Within ML-r²SCAN+rVV10 with HSE06 band edges, La3TaO7 (001) with a ZnGeAs2 (110) overlayer, coincidence cell 2 is found to have a VBO (ZnGeAs2 − La3TaO7) of 2.97 eV.

the InP0.9375As0.0625–Al0.3125In0.6875As heterointerface on GaAs(001) was studied in ML-HSE06 + SOC (remark: this method failed a lab check), where its VBO (InAs0.0625P0.9375 − In0.6875Al0.3125As) equals -0.33 eV.

Within ML-r²SCAN+U+rVV10 and HSE06, the cesium lithium plutonium chloride Cs6Li3Pu4Cl21 (space group Cm) is found to have a clamped-ion dielectric permittivity ε(∞) of 2.74.

the Y-Ru-Pt compound Y4RuPt (space group C2/c) was studied in ML-r2SCAN, where its free-carrier plasma frequency equals 2.07 eV.

Within ML-r²SCAN with HSE06's shift, glassy Ti0.56Hf0.44O1.36N0.43 (remark: a learned potential made the glass; this method failed a lab check) is found to have a predicted Tauc gap of 3.33 eV.

The (010) surface of Ca3P4 (space group Fdd2) was studied in ML-r²SCAN+rVV10, where its IP equals 3.72 eV.

Within ML-HSE06 on a learned potential's paths, beryllium hopping between interstitial positions in BeSiP2 (space group I-42d) (ion charge: 2, path: the easiest) is found to have a migration barrier of 0.48 eV.

the Sc-Zn-Ga-Cu compound Sc2Zn3Ga5Cu5 (space group Cm) was studied in ML-r2SCAN, where its predicted VBM–CBM gap equals 0.00 eV.

Within ML-r²SCAN+rVV10, monolayer ZrS2 on Ir(110) is found to have an unrelaxed separation energy per unit area of 2.36 J/m2.

Ca(111) on NbO(110) (niobium monoxide structure) was studied in ML-r²SCAN+rVV10 (remark: this method failed a lab check), where its W_sep equals 2.30 J/m2.

Within ML-r²SCAN+rVV10, the Ba-Sr-Ag-Bi compound BaSrAgBi (space group F-43m) (absolute temperature 300 K) is found to have an isotopically pure κph of 0.83 W/m-K.

Within ML-r²SCAN+rVV10, amorphous Si51B41Ta8 oxide (remark: a learned potential made the glass) is found to have a Young's modulus of 45.6 GPa.

the ZnO–Mg0.25Cd0.0625Zn0.6875O heterointerface on Cd0.25Zn0.75O(0001) was studied in ML-HSE06 + SOC (remark: this method failed a lab check), where its CBO (Mg0.25Cd0.0625Zn0.6875O − ZnO) equals 0.19 eV.

Within ML-r2SCAN, BaMgMoO5 (space group P21/c) (remark: without LO-TO splitting) is found to have a highest phonon wavenumber at q = 0 (without LO–TO splitting) of 907 cm^-1.

amorphous Sb44In15Te41 was studied in ML-r²SCAN+rVV10 (remark: a learned potential made the glass), where its Young's modulus equals 26.8 GPa.

a BCrO3(100) slab (space group C2/c) was studied in ML-RPBE, where its DFT (RPBE) adsorption energy for O* equals 2.28 eV.